Compound	Space group	System	Theory	Remark	Result
KO₉Sc₃SnZn₂	R3̄m	-	ML-r²SCAN	-	low-frequency dielectric constant 13.0
Bi₂NbS₇Sc	C222₁	-	ML-r²SCAN	-	ε_∞ (r2SCAN) 12.1
BaNiSn	Fm3̄m	(100)-oriented surface	ML-r²SCAN	-	work function φ 2.80 eV
non-crystalline Hf₂₆Si₅.₃Zr₂O₆₆.₇	-	-	ML-r²SCAN with HSE06's shift	a learned potential made the glass; this method failed a lab check	predicted Tauc optical gap 5.55 eV
Br₃CsZn	I4̄2m	-	ML-r²SCAN+rVV10	-	m_h* 2.14 mₑ
Ta₃SI₇ bilayer	-	-	ML-r²SCAN+rVV10	this method failed a lab check	work of separation 0.262 J/m2
Pt₇Cu/4H-SiC(0001̄) Schottky junction	-	-	ML-r²SCAN	-	interfacial energy σ -0.69 J/m2
Ga₀.₆₈₇₅Al₀.₃₁₂₅P/Al₀.₃₇₅Ga₀.₆₂₅As₀.₃₇₅P₀.₆₂₅ heterojunction on GaP(001)	-	-	ML-HSE06 + SOC	this method failed a lab check	E_v(first layer) - E_v(second layer) -0.28 eV
non-crystalline germanium-tellurium-selenium (41 at.% Ge, 17 at.% Te and 42 at.% Se)	-	-	ML-r²SCAN+D3	a learned potential made the glass	formation energy -0.09 eV per atom
CsRbS₂SnTe	C2/m	-	ML-r²SCAN+rVV10	-	electron band mass 0.76 mₑ
ordered AuSn₀.₅Ge₀.₂₅Si₀.₂₅	I4/mmm	-	ML-r²SCAN	-	predicted energy band gap 0.00 eV
amorphous Ge22Y31Sb18Se29	-	-	ML-r²SCAN+rVV10	a learned potential made the glass	formation energy -0.96 eV per atom
AlLi₃Pt	R3m	(112̄0)-oriented surface	ML-r²SCAN	-	work function φ 3.54 eV
MnS₄Y₂	Fd3̄m	-	ML-r²SCAN	-	formation energy -2.03 eV per atom
Na4CV2O7·2H2O	P-4	neutral C vacancy, C-rich	ML-r²SCAN+rVV10	-	formation energy E_f 1.48 eV
Mg₀.₅₆₂₅Hg₀.₄₃₇₅Te/CdTe heterojunction on CdTe(001)	-	-	ML-HSE06 + SOC	this method failed a lab check	E_c(second layer) - E_c(first layer) 0.07 eV
La(001) on BN(0001) (layered boron nitride structure)	-	-	ML-r²SCAN+rVV10 with HSE06 band edges	-	φ_Bn 1.49 eV
Mn2Ti2O7	C2/m	-	ML-HSE06	-	electronic part of the relative permittivity (ε_el) 4.85
amorphous SiO2/HfO2 with an oxide layer of 50% Nb and 50% Ti	-	-	ML-r²SCAN	a learned potential made the glass; this method failed a lab check; the HfO2 is largely crystalline	threshold voltage shift ΔV_th -0.164 V
Co₁₈Cu₇IrNi₁₄	R3m	(112̄0)-oriented surface	ML-RPBE	-	energy of hydrogen adsorption with the revised Perdew–Burke–Ernzerhof (RPBE) functional -0.47 eV
AsBrCl₃GeIn	P2₁	-	ML-r²SCAN+rVV10	-	formation energy -0.88 eV per atom
Ga₀.₃₁₂₅Al₀.₆₈₇₅N/AlSb heterojunction on GaN(0001)	-	-	ML-HSE06 + SOC	this method failed a lab check	E_c(second layer) - E_c(first layer) -0.67 eV
IrNiRhSc	Pmmm	-	ML-r²SCAN	-	plasma frequency 5.59 eV
Ca7Ta3P7O29	Pm-3m	O migration by the interstitial mechanism, path: the easiest	ML-r²SCAN on a learned potential's paths	-	barrier height for migration 0.96 eV